Rough figures, taken from calculations and perturbed at random

At the approximate HSE06 level, a nearest-neighbor pair of a vacant oxygen site and substitutional tantalum on the hafnium sublattice in HfZrO4 [Pc] (an ordered alloy) shows a binding energy (positive if they attract) (Ta_Hf(-1) + v_O(0) → Ta_Hf–v_O(-1)) of 0.79 eV.